Surrogate-model predictions

Calculations on Pm-3m MgAg(110) on Pnnm OsSb2(110) with ML-r2SCAN+rVV10 (remark: this method failed a lab check: work of separation) yield a work of separation per unit area of 1.6 J/m².
With ML-r2SCAN+rVV10, we obtain for an orthorhombic MgTe$_2$O$_5$ (001)/cubic CdS (110) stack a work of separation per unit area of 0.4 J/m².
Calculations on a cubic PrHg (100)/cubic SiGe (110) stack with ML-r2SCAN+rVV10 (remark: this method failed a lab check: work of separation) yield a work of separation per unit area of 2.7 J/m².
Calculations on a cubic Pd (111)/orthorhombic BeO$_2$H$_2$ (101) stack with ML-r2SCAN+rVV10 (remark: this method failed a lab check: work of separation) yield a work of separation per unit area of 0.6 J/m².
With ML-r2SCAN+rVV10, we obtain for a tetragonal CoPt (001)/cubic CdTe (110) stack (remark: this method failed a lab check: work of separation) a work of separation per unit area of 1.7 J/m².
Calculations on an orthorhombic InSbS$_3$ (001)/orthorhombic Ca$_2$Si (001) stack with ML-r2SCAN+rVV10 yield a work of separation per unit area of 1.6 J/m².
Calculations on the Cd (0001)–Ti-terminated 211 MAX-structured Ti$_2$GaC (0001) interface with ML-r2SCAN+rVV10 (remark: this method has passed no lab check, and failed one on pairs that react) yield an interface separation energy of 3.1 J/m².
Calculations on an orthorhombic CuTe (001)/tetragonal SnO$_2$ (100) stack with ML-r2SCAN+rVV10 (remark: this method failed a lab check: work of separation) yield a work of separation per unit area of 0.4 J/m².
Calculations on the Mg (0001)–rock salt-structured TaC (110) interface with ML-r2SCAN+rVV10 (remark: this method has passed no lab check, and failed one on pairs that react) yield an interface separation energy of 3 J/m².
Calculations on a GaSe (0001) [P$\bar{6}$m2]/cubic KCl (100) stack with ML-r2SCAN+rVV10 yield a work of separation per unit area of 0.2 J/m².
With ML-r2SCAN+rVV10, we obtain for a cubic Co (110)/orthorhombic Pd$_3$S (111) stack a work of separation per unit area of 3.2 J/m².
With ML-r2SCAN+rVV10, we obtain for a rhombohedral Ge$_4$As$_2$Te$_7$ (0001)/SnSe (100) [Pnma] stack a work of separation per unit area of 0.3 J/m².